Within ML-r²SCAN+rVV10, the interface between Re (0001) and PtCoO2 (01−12) is found to have a separation between the metal and substrate slabs of 1.85 Å.
Within ML-r²SCAN+rVV10, the interface between Sb (0001) and Li2O (110) is found to have a separation between the metal and substrate slabs of 2.87 Å.
Within ML-r²SCAN+rVV10, Y(0001) on Ta2B(101) (CuAl2 structure) is found to have a separation between the metal and substrate slabs of 2.10 Å.
Within ML-r²SCAN+rVV10, the interface between TiN (001) and V-terminated V3Si (111) is found to have a separation between the metal and substrate slabs of 1.79 Å.
the interface between Hf (0001) and C49-type TiSi2 (111) was studied in ML-r²SCAN+rVV10, where its separation between the metal and substrate slabs equals 1.74 Å.
the interface between Pt (111) and S-terminated Ti2SC (0001) was studied in ML-r²SCAN+rVV10, where its separation between the metal and substrate slabs equals 2.17 Å.
the interface between V (110) and Ta-terminated TaB2 (0001) was studied in ML-r²SCAN+rVV10, where its separation between the metal and substrate slabs equals 2.28 Å.
Within ML-r²SCAN+rVV10, the interface between AgMg (110) and ReO3 (110) is found to have a separation between the metal and substrate slabs of 1.06 Å.
the interface between Ru (0001) and NbB (010) was studied in ML-r²SCAN+rVV10, where its separation between the metal and substrate slabs equals 2.18 Å.
the interface between CuZn (110) and Y-terminated YB2 (11−21) was studied in ML-r²SCAN+rVV10, where its separation between the metal and substrate slabs equals 1.76 Å.
the interface between CoAl (110) and GaN (10−10) was studied in ML-r²SCAN+rVV10, where its separation between the metal and substrate slabs equals 1.95 Å.
Within ML-r²SCAN+rVV10, Rh(111) on Ta-ended Ta2B(001) (CuAl2 structure) is found to have a separation between the metal and substrate slabs of 2.20 Å.